Estimates, from a fitted model

For each compound: ML-estimated highest phonon frequency [cm⁻¹]; ML-estimated thermal conductivity k [W/(m K)]
SrCO2: 1545 2.78
Rb4HIO6: 1445 0.70
Ag6Ta2Ca3O11 [Pmma]: 728 1.67
Zr5Sn3Au0.25B0.75: 405 9.4
Fe3Ge2As2: 315 2.77
Sr0.8Ca1.2MnAs2: 266 2.11
NaSr3MoIr3O12: 802 1.65
InCl4: 347 1.32